## Al7Si4P2H7N2 (P21/c)
ML-r2SCAN results
magnetic moment: 0.00 μB/atom

## Ca2Ti3N2 (#64)
ML-r2SCAN results
magnetic moment: 0.00 μB/atom

## CsLiCuAsS4 (#82)
ML-r2SCAN+rVV10 results
magnetic moment: 0.00 μB/atom

## CdCN3H6Br3 (#15)
ML-r2SCAN+rVV10 results
magnetic moment: 0.00 μB/atom

## Ca2MnTa2O8 (C2/c)
ML-r2SCAN+U results
magnetic moment: 0.00 μB/atom

## PbCuTa2O7 (#14)
ML-r2SCAN results
magnetic moment: 0.00 μB/atom

## La2Au (#62)
ML-r2SCAN results
magnetic moment: 0.00 μB/atom

## La9B3C6Br5 (I4/mmm)
ML-r2SCAN+D4 results
magnetic moment: 0.00 μB/atom